# Neural-network predictions for real and hypothetical materials (not first-principles results)

## EuThLi2 [P4/mmm], (111) surface
ML-r2SCAN results
surface formation energy: 0.72 J m-2

## In0.3125Ga0.6875As0.25Sb0.75–In0.4375Al0.4375Ga0.125As0.3125P0.6875 heterointerface, (001) orientation, at the in-plane lattice constant of InP
ML-HSE06+SOC results
remark: this method failed a lab check
conduction band offset of In0.4375Al0.4375Ga0.125As0.3125P0.6875 with respect to In0.3125Ga0.6875As0.25Sb0.75: 0.21 eV

## magnesium cadmium telluride MgCd2Te3 [Cc]
ML-r2SCAN+rVV10 results
ε(0): 9.1

## scandium gallium nitride ScGaN2 [Pmc21]
an ML model of an optimally tuned hybrid with spin-orbit coupling results
predicted band-gap energy: 3.85 eV

## amorphous Hf0.39Si0.33Sr0.28O1.57N0.1
ML-r2SCAN with HSE06's shift results
remark: a learned potential made the glass; this method failed a lab check
predicted optical gap E_opt from Tauc extrapolation: 5.13 eV

## titanium vanadium sulfide Ti3VS4 [P-43m], Ti(i)
ML-DD-RSH-CAM results
remark: further charges may be stable
(+/0) defect level above the top of the valence band: 1.49 eV

## P42/mbc PdSe(100) on F-43m TiCoSb(110)
ML-r2SCAN+rVV10 results
remark: this method failed a lab check
interfacial work of separation: 2.15 J m-2

## intermetallic TiMnFeAl [F-43m], (110) surface
ML-RPBE results
E_ads(Cl) from RPBE: -1.82 eV

## copper gallium aluminum selenide Cu2GaAlSe4 [I-42m], C(Se)
ML-r2SCAN with HSE06 band edges results
remark: further charges may be stable
acceptor ionization energy (0/-): 0.41 eV

## C6H2N2SbBr2 [P21/c]
ML-HSE06 results
predicted band-gap energy: 1.56 eV

## γ-chlorpropamide (C10H13ClN2O3S)
ML-r2SCAN+rVV10 results
predicted band-gap energy: 3.85 eV

## Cs2AgY(BH4)6 [Fm-3]
ML-r2SCAN results
optical dielectric constant: 2.66

## intermetallic Pr2V12Co15Pt10 [I4/mmm], (110) surface
an ML model of the study of adsorption in HSE06+D4 (starting from r2SCAN's structures) results
energy of adsorption of hydrogen from D4-corrected HSE06: -1.08 eV

## cadmium zinc oxide Cd3ZnO4 [Cmmm]
ML-r2SCAN results
hole effective mass mp*: 0.93 m₀

## largely disordered La3Ir on amorphous Al2O3 with 4.5 O/nm² between them
ML-r2SCAN results
remark: a learned potential made the glass; this method failed a lab check
effective metal work function: 3.05 eV

## K2ErAlO4 [I-4]
ML-PBE0 results
heat of formation: -2.71 eV per atom

## amorphous SiO2-GeO2-In2O3 (molar ratio 76.3:20.6:3.1)
ML-r2SCAN+rVV10 results
remark: a learned potential made the glass
E_form: -2.64 eV per atom

## amorphous Si61N21O18 (2.511 g/cc)
ML-r2SCAN+rVV10 results
remark: a learned potential made the glass
E_form: -0.93 eV per atom

## Ti2NbAu [P4/mmm], (201) surface
ML-r2SCAN results
electron work function: 3.98 eV

## TiAl(101) on RuO2(110) (rutile structure)
ML-r2SCAN+rVV10 results
remark: this method failed a lab check
interfacial work of separation: 4.76 J m-2

## magnesium selenide MgSe [P63mc], Mg(Se)
ML-HSE06 results
remark: further charges may be stable
(+/0) defect level above the top of the valence band: 2.72 eV

## B7H9IN4O [P-1]
ML-HSE06 results
predicted band-gap energy: 4.34 eV

## film of Au (110) on Li3Au (110) [Pm-3n], lattice match 4
ML-r2SCAN+rVV10 results
remark: this method failed a lab check
interfacial work of separation: 2.64 J m-2

## film of BaS (100) on TiC (100)
ML-r2SCAN+rVV10 results
remark: this method failed a lab check
interfacial work of separation: 0.59 J m-2